Estimates, from a fitted model

# ML-estimated fundamental band gap [eV]; ML-estimated Hill shear modulus [gigapascals]; ML-estimated incompressibility [GPa]; ML-estimated characteristic Debye temperature [K]
Ni<sub>3</sub>As<sub>2</sub>S<sub>8</sub> is 1.18, 24.9, 38.1, 286
Cd0.2In2.4Ag0.4TeO3 is 1.55, 29.6, 89, 251
In<sub>1.91</sub>Cu<sub>0.09</sub>Se<sub>2.65</sub> is 1.40, 14.6, 32.2, 182
Ag<sub>7</sub>SbS<sub>6</sub> is 1.14, 11.5, 41.9, 158
MgNaN is 2.19, 51, 75, 591
TlSbP<sub>2</sub>S<sub>6</sub> is 2.30, 11.1, 20.2, 189
RbTmTe<sub>2</sub>O<sub>6</sub> is 3.59, 20.5, 35.8, 238
Ba<sub>7</sub>Ge<sub>5</sub>Se<sub>15</sub> is 2.29, 16.3, 31.8, 187
Ag<sub>2</sub>Pd<sub>0.9</sub>Cu<sub>0.1</sub>O<sub>2</sub> is 0.43, 19.9, 100, 192
Te9Sn is 0.43, 13.9, 26.6, 150
Cd3CeGe3P7 is 1.19, 35.0, 71, 317
Bi<sub>3</sub>Ga<sub>4</sub>Te<sub>10</sub> is 0.52, 17.1, 30.7, 165
MgSr<sub>3</sub>As<sub>2</sub>O<sub>9</sub> is 5.17, 53, 97, 446
Gd<sub>2</sub>P<sub>2</sub>Br<sub>2</sub>O<sub>7</sub> is 5.94, 34.9, 70, 336
Cu3NbS3.5Se0.5 is 2.46, 26.5, 44.8, 288
Bi3YbTeO9 is 2.75, 45.8, 92, 296
Cu<sub>2.05</sub>Co<sub>0.049</sub>Mn<sub>0.931</sub>Sn<sub>0.99</sub>Se<sub>4</sub> is 1.25, 20.2, 57, 222
Li<sub>0.5</sub>Zn<sub>0.5</sub>C<sub>1.73</sub>Ga<sub>0.27</sub>N<sub>3</sub> is 4.39, 17.6, 41.0, 364
Rb2AgDyBr6 (Fm-3m) is 3.83, 8.7, 20.7, 138
YbNaSe<sub>2</sub>O<sub>6</sub> is 3.55, 26.2, 46.3, 309
Be<sub>2</sub>Cd<sub>3</sub>S<sub>4</sub>Se is 2.99, 26.9, 72, 282
PbMo<sub>0.81</sub>W<sub>0.19</sub>O<sub>4</sub> is 3.45, 23.1, 61, 236
Cu<sub>0.1045</sub>Ag<sub>1.9855</sub>Cd<sub>1.06</sub>Si<sub>0.95</sub>Se<sub>4</sub> is 1.97, 15.3, 53, 186
Mo<sub>3</sub>K<sub>2</sub>P<sub>4</sub>O<sub>20</sub> is 2.58, 29.7, 41.8, 397